{"compound": "cubic K6YbBr8", "space_group": "Fm-3m, no. 225", "method": "ML-r²SCAN+rVV10", "electron band mass [m0]": 0.41}
{"compound": "tetragonal VRh6Al", "space_group": "P4/mmm, no. 123", "method": "ML-r²SCAN", "E_f [eV atom⁻¹]": -0.48}
{"compound": "rhombohedral ordered CdTe0.75Se0.25", "space_group": "R3m, no. 160", "system": "F(Te)", "method": "ML-HSE06", "remark": "further charges may be stable", "donor level (0/1+) above E_v [eV]": 1.22}
{"compound": "a-SiO2/a-HfO2 heterostructure with a ternary oxide interlayer of 75 cation% Mo and 25 cation% Pr", "method": "ML-r²SCAN", "remark": "a learned potential made the glass; this method failed a lab check; the HfO2 is largely crystalline", "threshold voltage shift ΔV_th [V]": -0.357}
{"compound": "monoclinic BiSc3O6", "space_group": "P2_1/m, no. 11", "method": "ML-r²SCAN", "r2SCAN-calculated ε_inf": 5.29}
{"compound": "tetragonal zinc silicon phosphide", "space_group": "I-42d, no. 122", "system": "Ba(Si)", "method": "ML-HSE06", "remark": "further charges may be stable", "acceptor level (1−/0) above E_v [eV]": 0.71}
{"compound": "orthorhombic phosphorus", "space_group": "Cmce, no. 64", "system": "C(P)", "method": "ML-HSE06", "remark": "further charges may be stable", "acceptor level (1−/0) above E_v [eV]": 0.03}
{"compound": "monoclinic Li2TeO4·H2O", "space_group": "P2_1, no. 4", "method": "ML-r²SCAN", "remark": "without LO-TO splitting", "ω_max(Γ) [1/cm]": 3706}